These calculated values have been blurred a little, so none is exact

{"formula": "wurtzite AlN", "case": "one N atom in an interstitial position as a nearest neighbour of a single S atom replacing N", "xc": "approximate HSE06", "remark": "the host may rearrange around S_N–N_i(+2)", "binding energy (positive if they attract) (S_N(+1) + N_i(+1) → S_N–N_i(+2)) [eV]": -1.5}
{"formula": "silicon", "case": "Si vacancy and a vacant Si site side by side", "xc": "approximate HSE06", "transition level above valence band (-1/-2) [eV]": 1.12}
{"formula": "baddeleyite-type HfO2", "case": "Ba on Hf's site next to La on Hf's site", "xc": "approximate HSE06", "remark": "the host may rearrange around Ba_Hf–La_Hf(0); the host may rearrange around Ba_Hf(+1); a lower state of Ba_Hf(+1) may be missing; the host may rearrange around La_Hf(+2)", "binding energy evaluated at the host's own trapped hole's level [eV]": -0.37}
{"formula": "α-quartz SiO2", "sg": "P3221", "case": "Ga on the Si sublattice next to a single Ga atom replacing Si", "xc": "approximate HSE06", "binding energy in the neutral charge state [eV]": 1.17}